ML estimates for possibly hypothetical materials.

Q: What does ML-r²SCAN give for ScTe2Sn [Fm-3m]?
A: The electrical resistivity at 300 K is 71 micro-ohm cm.

Task: estimate the ML-r²SCAN result for trigonal CuPdTe2 [P-3m1, No. 164].
Answer: electrical resistivity at 300 K 20.1 micro-ohm cm

Task: estimate the ML-GGA-PBEsol result for hexagonal Sr2Mg7ZrAgAu4 [P-6m2, No. 187].
Answer: electrical resistivity at 300 K 36.9 micro-ohm cm

Task: estimate the ML-r²SCAN result for trigonal V2Ag6C [P-3m1, No. 164].
Answer: electrical resistivity at 300 K 14.0 micro-ohm cm

Task: estimate the ML-r²SCAN result for tetragonal Mn5Co4Ru [P4/mmm, No. 123].
Answer: electrical resistivity at 300 K 21.5 micro-ohm cm

Q: What does ML-r²SCAN give for Cr6SnGeW4 [Pmm2]?
A: The electrical resistivity at 300 K is 47 micro-ohm cm.

Task: estimate the ML-r²SCAN result for tetragonal V4CrCu12Si9 [I4mm, No. 107].
Answer: electrical resistivity at 300 K 56 micro-ohm cm

Q: What does ML-r²SCAN give for V3MoN4 [P-6m2]?
A: The electrical resistivity at 300 K is 10.6 micro-ohm cm.

Q: What does ML-PBEsol+SOC give for hexagonal Ru2ReSb [P63/mmc, No. 194]?
A: The electrical resistivity at 300 K is 60 micro-ohm cm.

Task: estimate the ML-r²SCAN result for orthorhombic Sr3Zn6Cu3Rh2 [Immm, No. 71].
Answer: electrical resistivity at 300 K 26.8 micro-ohm cm

Task: estimate the ML-r²SCAN result for orthorhombic TaW2B2N [Amm2, No. 38].
Answer: electrical resistivity at 300 K 23.3 micro-ohm cm

Task: estimate the ML-GGA-PBEsol result for orthorhombic P3Po4 [Cmmm, No. 65].
Answer: electrical resistivity at 300 K 21.7 micro-ohm cm